Estimated by a model fitted to DFT

ML-estimated hybrid DFT (HSE06) run on alpha-aluminum(III) oxide in R-3c, #167, Na–O complex (Na_{i}–O_{Al}) finished: E_b (positive means attraction) for O_{Al}′′′ + Na_{i}^• -> (O_{Al}–Na_{i})′′ = 2.72 eV
surrogate hybrid DFT (HSE06) run on hexagonal boron nitride, Re–C complex (Re_{B}–C_{B}) (remark: shallow levels aren't counted) finished: (2+/+) level relative to the valence band maximum = 2.06 eV
ML-estimated hybrid DFT (HSE06) run on 4H-carborundum in P63mc, #186, N–Al complex (N_{C}–Al_{Si}) finished: E_b (positive means attraction) for neutral defects = 3.94 eV
estimated hybrid DFT (HSE06) run on monoclinic hafnium(IV) oxide, Zr–K complex (Zr_{Hf}–K_{Hf}) finished: E_b (positive means attraction) for K_{Hf}^• + Zr_{Hf}^× -> (K_{Hf}–Zr_{Hf})^• = -0.07 eV
estimated hybrid DFT (HSE06) run on quartz-type germanium(IV) oxide, N–Mg complex (N_{i}–Mg_{Ge}) (remark: shallow levels aren't counted) finished: (+/0) level's depth below the conduction band minimum = 3.38 eV
ML-predicted hybrid DFT (HSE06) run on beta-Ga2O3 in C2/m, interstitial Ga next to interstitial Ga finished: E_b (positive means attraction) for Ga_{i}^• + Ga_{i}^• + 2 e⁻ -> (Ga_{i}–Ga_{i})^× = 0.69 eV
surrogate hybrid DFT (HSE06) run on diamond cubic elemental silicon, O–Bi complex (O_{Si}–Bi_{Si}) finished: E_b (positive means attraction) for E_F = E_v + E_g/2 = 1.46 eV
surrogate hybrid DFT (HSE06) run on C in Fd-3m, interstitial Cr next to interstitial O finished: E_b (positive means attraction) for neutral defects = 3.5 eV
ML-estimated hybrid DFT (HSE06) run on sphalerite zinc monoselenide, C–La complex (C_{i}–La_{Zn}) finished: E_b (positive means attraction) for La_{Zn}^• + C_{i}^× -> (La_{Zn}–C_{i})^• = 0.39 eV
estimated hybrid DFT (HSE06) run on MgO in Fm-3m, interstitial C next to interstitial H finished: E_b (positive means attraction) for neutral defects = 3.14 eV
ML-estimated hybrid DFT (HSE06) run on orthorhombic yttrium(III) fluoride, Pd interstitial migration, 2+ charge state finished: migration barrier = 1.7 eV
ML-DFT (r2SCAN) run on GaAs in F-43m, I migration by the vacancy mechanism, zinc-blende, on As's site, paired with a vacancy of As, charge -3 finished: migration barrier = 3.24 eV